Predictions of a model fitted to DFT for known or invented materials (not simulated directly).

According to ML-HSE06, Cs₂Mo₄O₉ (I4̄2d) has a magnetic moment of 0.001 μB/atom.